Within ML-r²SCAN+rVV10, LiCa2GaS4 (I-42m) is found to have a predicted band gap E_g of 3.06 eV. Ti5VMnSn (Amm2) was studied in ML-r2SCAN, where its predicted band gap E_g equals 0.00 eV. Within ML-r²SCANh, ZnBe7Ge8As4P12 (P1) is found to have a predicted band gap E_g of 1.53 eV. Pd3CuAs8 (R-3) was studied in ML-r²SCAN+rVV10, where its predicted band gap E_g equals 0.00 eV.